Surrogate-model predictions

| crystal | method | work of separation W_sep [J m-2] |
|---|---|---|
| HfW2(110) (Fd-3m)/ZrMo2(110) (Fd-3m) | ML-estimated r2SCAN+rVV10 | 6.88 |
| Fm-3m Ag(100) on Fm-3m LaMg3(100) | ML-estimated r2SCAN+rVV10 | 1.99 |
| CeO2(110) (Fm-3m)/InGaN2(100) (Pmc2_1) [wurtzite (11-20)] | ML-estimated r2SCAN+rVV10 | 1.15 |
| Pd(111) (Fm-3m)/PtSb(10-11) (P6_3/mmc) | ML-estimated r2SCAN+rVV10 | 2.8 |